Task: estimate the ML-DFT-r2SCAN result for AgZnInSiP2S2 (P-421m).
Answer: predicted band gap 1.40 eV